ordered Sr₀.₅Ca₀.₅Se (R-3m, No. 166) was studied in ML-r2SCAN, where its mean electron effective mass equals 0.4 electron masses.

Within ML-r2SCAN, Mn₄SiBi₂ (I4/mcm, No. 140) is found to have a bulk modulus of 49 GPa.

Within ML-r2SCAN+U, Na₁₅Co₇O₄₃C₁₄ (P-1, No. 2) is found to have a mean electron effective mass of 28 electron masses.

Within ML-r2SCAN+U and HSE06, Cr₂NO₄Br (P2₁/c, No. 14) is found to have an electronic permittivity of 3.9.